A fitted model's guesses for materials that may not exist (not simulated directly):

Cl6GeNa2Sn (R3) by ML-r2SCAN+rVV10 => predicted electronic band gap 3.74 eV
Ba3LaCu4Sn2 (Pmmm) by ML-r²SCAN => predicted electronic band gap 0.00 eV
MoW6 (R-3) by ML-r²SCAN => predicted electronic band gap 0.00 eV
Sr3Cr4AgSn3O22 (P21/m) by ML-r²SCAN => predicted electronic band gap 0.50 eV
MgNi9V2 (P4/mmm) by ML-r²SCAN => predicted electronic band gap 0.00 eV
Mn6CoCuGe4 (P1) by ML-r²SCAN => predicted electronic band gap 0.00 eV
Ca8Cu6Ga14Ir6Np3Ru3 (Cm) by ML-r²SCAN => predicted electronic band gap 0.00 eV
Ag6InPt14SnZn2 (P4/mmm) by ML-r²SCAN => predicted electronic band gap 0.00 eV
Hf6Ga3B23C18N26 (R3m) by ML-r²SCAN => predicted electronic band gap 0.12 eV
B3C6Hf5N8S9Y21 (P2_1/m) by ML-r²SCAN => predicted electronic band gap 0.00 eV
La4Y2Al8Cr4Ag3 (P-3m1) by ML-r²SCAN => predicted electronic band gap 0.00 eV
Mg9GaSn2 (P4/mmm) by ML-r²SCAN => predicted electronic band gap 0.00 eV
Zr4Ta2C5 (C2/m) by ML-r²SCAN => predicted electronic band gap 0.00 eV
B5IMg8N10 (Imma) by ML-r2SCANh => predicted electronic band gap 3.88 eV
V3Mo2Cr2 (C2/m) by ML-r²SCAN => predicted electronic band gap 0.00 eV
O6PtSrTe (P312) by ML-r²SCAN => predicted electronic band gap 2.73 eV
AgBaBiS2Se (C2/m) by ML-r2SCAN+rVV10 => predicted electronic band gap 1.02 eV
CoInSe4Zr (P2/m) by ML-r2SCAN+rVV10 => predicted electronic band gap 0.00 eV
Au2GaSi2 (Pmm2) by ML-r²SCAN => predicted electronic band gap 0.00 eV
H2Pb2Se4 (P1) by ML-r2SCAN+rVV10 => predicted electronic band gap 1.03 eV
C2H8N4O3 (P21/c) by ML-r²SCAN => predicted electronic band gap 5.00 eV
BaIr2LaMg6 (P4mm) by ML-SCAN => predicted electronic band gap 0.00 eV
Al3Cu25O20Sc2 (P-1) by ML-r²SCAN => predicted electronic band gap 0.71 eV
MoNi4V (C2/m) by ML-r²SCAN => predicted electronic band gap 0.00 eV